| crystal | symmetry | case | method | remark | result |
|---|---|---|---|---|---|
| Cu$_2$BeSiSe$_4$ | I$\bar{4}$2m, no. 121 | magnesium on the silicon site, under the most favorable growth conditions for the defect | ML-r2SCAN with HSE06 band edges | further charges may be stable | formation energy with the Fermi level at midgap 0.79 eV |
| RaSr$_3$Cu$_8$O$_{12}$ | P$\bar{3}$, no. 147 | radium-on-copper antisite, under the most favorable growth conditions for the defect | ML-r2SCAN with HSE06 band edges | further charges may be stable | formation energy with the Fermi level at midgap 3.13 eV |
| ordered ZnTe$_{0.5}$Se$_{0.5}$ | R3m, no. 160 | titanium interstitial defect, under the most favorable growth conditions for the defect | ML-r2SCAN+rVV10 with HSE06 band edges | further charges may be stable | formation energy with the Fermi level at midgap 2.13 eV |
| Sr$_2$CuGaO$_3$S | P4/nmm, no. 129 | oxygen-on-sulfur antisite, under the most favorable growth conditions for the defect | ML-r2SCAN with HSE06 band edges | further charges may be stable | formation energy with the Fermi level at midgap 1.18 eV |
| Sr$_3$Zn$_3$Te$_2$O$_{12}$ | Ia$\bar{3}$d, no. 230 | tellurium-on-zinc antisite, under the most favorable growth conditions for the defect | ML-r2SCAN with HSE06 band edges | further charges may be stable | formation energy with the Fermi level at midgap 1.57 eV |
| ordered AgGaSe$_{1.5}$S$_{0.5}$ | C2, no. 5 | zinc on the gallium site | an ML model of the study of a defect (r2SCAN, against HSE06's band edges, with one trapped carrier's self-interaction removed) | further charges may be stable | defect formation energy for a midgap Fermi level, minimized over the allowed atomic chemical potentials 0.28 eV |
| Fr3ScBr6 | P-31c | interstitial Ni | an ML model of the study of a defect (r2SCAN+rVV10, against HSE06's band edges) | further charges may be stable | defect formation energy for a midgap Fermi level, minimized over the allowed atomic chemical potentials 1.61 eV |
| B$_2$AsP | P$\bar{4}$m2, no. 115 | missing phosphorus atom, under the most favorable growth conditions for the defect | ML-r2SCAN+rVV10 with HSE06 band edges | further charges may be stable | formation energy with the Fermi level at midgap 4.37 eV |
| ordered ZnTe$_{0.875}$S$_{0.125}$ | F$\bar{4}$3m, no. 216 | sulfur-on-zinc antisite, under the most favorable growth conditions for the defect | ML-r2SCAN+rVV10 with HSE06 band edges | further charges may be stable | formation energy with the Fermi level at midgap 2.33 eV |
| pyrochlore Lu$_2$Sn$_2$O$_7$ | - | chlorine on the oxygen site, under the most favorable growth conditions for the defect | ML-r2SCAN with HSE06 band edges | further charges may be stable | formation energy with the Fermi level at midgap 2.05 eV |
| TbBi$_2$O$_4$Br | P4/mmm, no. 123 | missing bromine atom, under the most favorable growth conditions for the defect | ML-r2SCAN with HSE06 band edges | further charges may be stable | formation energy with the Fermi level at midgap -0.70 eV |
| Sr$_8$CoCu$_3$Br$_4$O$_8$ | P$\bar{1}$, no. 2 | missing bromine atom, under the most favorable growth conditions for the defect | ML-r2SCAN with HSE06 band edges | further charges may be stable | formation energy with the Fermi level at midgap 1.90 eV |
| Li$_4$P$_2$S$_6$ | P$\bar{3}$m1, no. 164 | oxygen on the sulfur site, under the most favorable growth conditions for the defect | ML-r2SCAN with HSE06 band edges | further charges may be stable | formation energy with the Fermi level at midgap 0.62 eV |
| ZnInAsSe | R3m | interstitial Li | an ML model of the study of a defect (r2SCAN+rVV10, against HSE06's band edges) | further charges may be stable | defect formation energy for a midgap Fermi level, minimized over the allowed atomic chemical potentials 0.18 eV |
| ScB$_3$O$_6$ | Ibam, no. 72 | hydrogen interstitial defect | an ML model of the study of a defect (r2SCAN, against HSE06's band edges) | further charges may be stable | defect formation energy for a midgap Fermi level, minimized over the allowed atomic chemical potentials 1.58 eV |
| GeSe | Pnma, no. 62 | bromine on the selenium site, under the most favorable growth conditions for the defect | ML-r2SCAN+rVV10 with HSE06 band edges | further charges may be stable | formation energy with the Fermi level at midgap 0.96 eV |
| Ag$_4$(SO$_4$)W | P2$_1$3, no. 198 | chlorine on the oxygen site | an ML model of the study of a defect (r2SCAN, against HSE06's band edges) | further charges may be stable | defect formation energy for a midgap Fermi level, minimized over the allowed atomic chemical potentials 1.49 eV |
| In2GeTe | I-42d | B on Ge's site, in the growth that favours it most | ML-r2SCAN+rVV10 with HSE06 band edges | further charges may be stable | formation energy with the Fermi level at midgap 1.65 eV |
| CaGeSiO$_5$ | C2/c, no. 15 | missing oxygen atom, under the most favorable growth conditions for the defect | ML-r2SCAN with HSE06 band edges | further charges may be stable | formation energy with the Fermi level at midgap 1.53 eV |
| gurimite (Ba$_3$V$_2$O$_8$) | - | hafnium on the vanadium site, under the most favorable growth conditions for the defect | ML-r2SCAN with HSE06 band edges | further charges may be stable | formation energy with the Fermi level at midgap 0.87 eV |
| Al₂BiSe₄ | P4/nnc | F-on-Se substitution, in the growth regime where the defect forms most readily | ML-r2SCAN+rVV10 with HSE06 band edges | further charges may be stable | formation energy with the Fermi level at midgap 1.37 eV |
| BaNdGaO$_4$ | P2$_1$2$_1$2$_1$, no. 19 | gold on the neodymium site, under the most favorable growth conditions for the defect | ML-r2SCAN with HSE06 band edges | further charges may be stable | formation energy with the Fermi level at midgap 2.12 eV |
| MgCaS$_2$ | Pna2$_1$, no. 33 | lanthanum on the calcium site, under the most favorable growth conditions for the defect | ML-r2SCAN with HSE06 band edges | further charges may be stable | formation energy with the Fermi level at midgap -0.36 eV |
| MgLaCuTe3 | Cmcm | Zn on Cu's site, in the growth that favours it most | ML-r2SCAN+rVV10 with HSE06 band edges | further charges may be stable | formation energy with the Fermi level at midgap 0.48 eV |